Source of all values: a machine-learned model estimating the named method's output, not calculations or measurements. Some random noise has been added.

Method: ML-predicted r2SCAN; property: work of separation after relaxation; structure: the Rh(111)-on-Ti-terminated Ti<sub>3</sub>SiC<sub>2</sub>(0001) interface carrying S impurities at 5.3e14 cm⁻² (remark: not checked against measurements); value: about 1.7 J/m2.
For the Pt(001)/InTaO<sub>4</sub>(010) junction incorporating Zr at 3/4 monolayer coverage (remark: not checked against measurements), the work of separation (relaxed separated slabs minus the joined interface, per unit area, with the impurity on its preferred side) at the ML-predicted r2SCAN level of theory is 3.08 J/m2.
ML-predicted r²SCAN+rVV10 relaxed interfacial work of separation for the Fe(110)/La-terminated La<sub>2</sub>SiO<sub>5</sub>(010) junction incorporating N at 4.8 atoms per nm² (remark: this method failed a lab check: a work of adhesion's change between two substrates): 1.15 J/m2.
Applied to a layer of Ni(111) on a substrate of Y<sub>2</sub>SiO<sub>5</sub>(-111) with 0.69 ML of Mn sandwiched between them (remark: this method failed a lab check: a work of adhesion's change between two substrates), ML-predicted r²SCAN+rVV10 gives the relaxed film-substrate work of separation as 2.12 J/m2.
The ML-predicted r²SCAN+rVV10 functional places the impurity-modified work of separation for Bi(0001) bonded to WO<sub>3</sub>(001) with an amount of Cr equivalent to 0.50 ML in between (remark: this method failed a lab check: a work of adhesion's change between two substrates) at about 0.43 J/m2.
ML-predicted r2SCAN | Ni(111)/Y<sub>2</sub>O<sub>3</sub>(110) with 0.38 ML of C between film and substrate (remark: not checked against measurements) | impurity-modified work of separation | about 1.4 J/m2
Using ML-predicted r2SCAN, we find that the work of separation for polar orthorhombic hafnia-structured ZrO<sub>2</sub>(210) covered first with 6.0 atoms/nm² of H and then with Hf(0001) (remark: not checked against measurements) is 1.9 J/m2.
In ML-predicted r2SCAN, the work of adhesion (energy per area to part the interface into relaxed surfaces, leaving the impurity where the energy is lower) associated with the Tl(0001)/Ti-terminated Ti<sub>2</sub>AlC(0001) interface with 5.5e14 O atoms per square centimetre (remark: not checked against measurements) is 0.6 J/m2.
The ML-predicted r²SCAN+rVV10 prediction for the relaxed film-substrate work of separation of a layer of Cu(111) on a substrate of IrO<sub>2</sub>(101) with N at 0.44 monolayer coverage sandwiched between them (remark: this method has passed no lab check, and failed one on pairs that react) is 1.3 J/m2.
When Mo(110) in contact with Sc<sub>2</sub>O<sub>3</sub>(110) across an interface containing Mg at an areal density of 2.9 nm^-2 (remark: not checked against measurements) is treated with ML-predicted r2SCAN, the film-substrate work of separation (including relaxation, with the impurity remaining on the surface where it is more stable) is 1.2 J/m2.
In the ML-predicted r2SCAN description of In(101) deposited over 8.1e14 atoms/cm² of O on baddeleyite-structured ZrO<sub>2</sub>(111) (remark: not checked against measurements), the relaxed adhesion energy (work per area to split the interface, minimized over which surface keeps the impurity) is about 1.21 J/m2.
Modelling Mo(110) on TiO2-terminated SrTiO<sub>3</sub>(001) with C impurities at 6.6e14 cm⁻² between them (remark: not checked against measurements) with ML-predicted r2SCAN, one finds that the interfacial work of separation (both surfaces relaxed, impurity retained by the one that binds it more strongly) is about 0.73 J/m2.
When Cu(001) on Sr-terminated SrMoO<sub>3</sub>(001) with 10.2 atoms of P per square nanometre trapped beneath the film (remark: this method has passed no lab check, and failed one on pairs that react) is treated with ML-predicted r²SCAN+rVV10, the interfacial work of separation (both surfaces relaxed, impurity retained by the one that binds it more strongly) is about 1.39 J/m2.
Property: work of separation; system: TiN(001) on N-terminated tungsten carbide-structured TaN(10-12) with 2.3 atoms of O per square nanometre trapped beneath the film (remark: this method has passed no lab check, and failed one on pairs that react); ML-predicted r²SCAN+rVV10 value: about 1.5 J/m2.
For a system consisting of Pt(111) on VN(001) with O at a coverage of 1/2 ML where the two meet (remark: not checked against measurements), the ML-predicted r2SCAN relaxed work of separation is 0.28 J/m2.
